Estimates for ideal, clean interfaces

{"formula": "cubic Cu3Au(110) on monoclinic Hf2Te(100)", "xc": "ML-estimated r2SCAN+rVV10", "work of separation [J/m^2]": 2.23}